Estimates, from a fitted model

For each compound: ML-estimated forbidden gap [eV]; ML-estimated Young's modulus [GPa]
AgLaSiO4 is 4.09 104
Ga1.85Tl0.08Te2.92 is 1.10 41.0
SmPS is 1.33 121
Ba5Ta4O14.85S0.15 is 4.02 166
FePSe is 0.29 284
RbGaTe2 is 1.70 25.6
Cs2Ca2.94Sr0.06S4O16 is 7.46 43.6
AsNb0.75P0.25O4 (Pnma) is 3.20 76
Gd2CrBiO6 is 2.35 173
BaCu2Ge0.08Sn0.92Se4 (P31) is 1.65 53
AgZn2AlS0.2Te3.8 is 1.98 55
Na2ZnTe2 is 2.54 26.5
Mn6PBr5Cl is 2.62 34.1
CsYSnSe4 (P2_12_12_1) is 1.94 28.9
BN0.85S0.15 is 4.81 244
CaLa2S3.96Se0.04 is 2.71 84
NiC4O6F2 is 4.16 39.8
Sm4(GeS4)3 is 2.54 68
CoZr2O2(VO4)2 is 2.05 135
P4C0.08La1.92O13 is 7.76 86
ZnCdGeS4 (Ama2) is 3.05 57
Cd4P3 is 0.65 65
O3SrTi0.81Zr0.19 is 3.26 251
Zn0.99Cu0.01O (P6_3mc) is 3.22 116